# Surrogate-model predictions (not first-principles results)

ML-r2SCAN+rVV10 run on a-W₀.₇₇Zr₀.₂₃O₂.₇₇ (remark: a learned potential made the glass) finished: mean coordination of the cations = 5.3
ML-r2SCAN+rVV10 run on amorphous Co68Si32 oxide (remark: a learned potential made the glass) finished: mean coordination of the cations = 4.4
ML-r2SCAN+rVV10 run on a-B₀.₆₅Hf₀.₂₂Ti₀.₁₃O₁.₆₇₅ (remark: a learned potential made the glass) finished: mean coordination of the cations = 4.1
ML-r2SCAN+rVV10 run on a-Sr₀.₉₁Si₀.₀₆P₀.₀₃O₁.₁₀₅ (remark: a learned potential made the glass) finished: mean coordination of the cations = 5.5
ML-r2SCAN+rVV10 run on a-La₀.₉₃Ti₀.₀₇O₁.₅₃₅ (remark: a learned potential made the glass) finished: mean coordination of the cations = 6.3
ML-r2SCAN+rVV10 run on amorphous Si73Al27 oxynitride with 80% N (remark: a learned potential made the glass) finished: mean coordination of the cations = 4.1
ML-r2SCAN+rVV10 run on a-ScSiOxNy (Sc:Si = 53:47, O:N = 50:50) (remark: a learned potential made the glass) finished: mean coordination of the cations = 4.9
ML-r2SCAN+rVV10 run on a-Ge₀.₉Te₀.₁O₂ (remark: a learned potential made the glass) finished: mean coordination of the cations = 4.1
ML-r2SCAN+rVV10 run on amorphous Al51Si23P20Pd6 oxide (remark: a learned potential made the glass) finished: mean coordination of the cations = 4.2
ML-r2SCAN+rVV10 run on amorphous Zr62Ti19Y19 oxide (remark: a learned potential made the glass) finished: mean coordination of the cations = 6.4
ML-r2SCAN+rVV10 run on amorphous Ti79Si21 oxide (remark: a learned potential made the glass) finished: mean coordination of the cations = 5.1
ML-r2SCAN+rVV10 run on a-Ta₀.₇₉Si₀.₂₁O₂.₃₉₅ (remark: a learned potential made the glass) finished: mean coordination of the cations = 5.2
ML-r2SCAN+rVV10 run on amorphous Hf38Pb31Si18Co13 oxide (remark: a learned potential made the glass) finished: mean coordination of the cations = 5.2
ML-r2SCAN+rVV10 run on a-Zr₀.₇₇Si₀.₂₃O₂ (remark: a learned potential made the glass) finished: mean coordination of the cations = 5.9
ML-r2SCAN+rVV10 run on a-Ta₀.₇₈P₀.₁₁Al₀.₁₁O₂.₃₉ (remark: a learned potential made the glass) finished: mean coordination of the cations = 5.2
ML-r2SCAN+rVV10 run on a-Zn₀.₇Si₀.₂₁Ca₀.₀₉O₁.₂₁ (remark: a learned potential made the glass) finished: mean coordination of the cations = 4.3
ML-r2SCAN+rVV10 run on a-La₀.₆₁Ti₀.₂₇Nb₀.₁₂O₁.₇₅₅ (remark: a learned potential made the glass) finished: mean coordination of the cations = 6.5
ML-r2SCAN+rVV10 run on a-Zr₀.₄₁La₀.₂₅Ti₀.₂₃Si₀.₁₁O₁.₈₇₅ (remark: a learned potential made the glass) finished: mean coordination of the cations = 6.2
ML-r2SCAN+rVV10 run on a-B₀.₇₄Ga₀.₁₈Ge₀.₀₈O₁.₅₄ (remark: a learned potential made the glass) finished: mean coordination of the cations = 3.4
ML-r2SCAN+rVV10 run on amorphous Al48Sn31In21 oxide (remark: a learned potential made the glass) finished: mean coordination of the cations = 5.2
ML-r2SCAN+rVV10 run on a-Al₀.₅₁Mg₀.₃₄Si₀.₁B₀.₀₅O₁.₃₈ (remark: a learned potential made the glass) finished: mean coordination of the cations = 4.4
ML-r2SCAN+rVV10 run on a-Si₀.₆₈Ta₀.₂₃Zn₀.₀₉O₂.₀₂₅ (remark: a learned potential made the glass) finished: mean coordination of the cations = 4.3
ML-r2SCAN+rVV10 run on a-Zn₀.₅₆W₀.₃₈Hf₀.₀₆O₁.₈₂ (remark: a learned potential made the glass) finished: mean coordination of the cations = 4.8
ML-r2SCAN+rVV10 run on a-Zn₀.₅₆Al₀.₂₆In₀.₁₈O₁.₂₂ (remark: a learned potential made the glass) finished: mean coordination of the cations = 4.4
ML-r2SCAN+rVV10 run on amorphous Co85Ti8Nb7 oxide (remark: a learned potential made the glass) finished: mean coordination of the cations = 4.9
ML-r2SCAN+rVV10 run on a-Zr₀.₂₉Sn₀.₂₈Ga₀.₂₃In₀.₂O₁.₇₈₅ (remark: a learned potential made the glass) finished: mean coordination of the cations = 5.7
ML-r2SCAN+rVV10 run on a-(La2O3)0.271(MgO)0.503(HfO2)0.206(In2O3)0.019 (remark: a learned potential made the glass) finished: mean coordination of the cations = 5.7
ML-r2SCAN+rVV10 run on a-Hf₀.₇₇Lu₀.₁₈Al₀.₀₅O₁.₈₈₅ (remark: a learned potential made the glass) finished: mean coordination of the cations = 6.3
ML-r2SCAN+rVV10 run on a-Hf₀.₈₁Ta₀.₁Ti₀.₀₉O₂.₀₅ (remark: a learned potential made the glass) finished: mean coordination of the cations = 6.3
ML-r2SCAN+rVV10 run on a-Zn₀.₅₁W₀.₄Ga₀.₀₉O₁.₈₄₅ (remark: a learned potential made the glass) finished: mean coordination of the cations = 4.7
ML-r2SCAN+rVV10 run on a-La₀.₄₇Sr₀.₄₂Bi₀.₁₁O₁.₂₉ (remark: a learned potential made the glass) finished: mean coordination of the cations = 5.6
ML-r2SCAN+rVV10 run on a-In₀.₃₇Ge₀.₂₅Sn₀.₂₂Zn₀.₁₆O₁.₆₅₅ (remark: a learned potential made the glass) finished: mean coordination of the cations = 5.2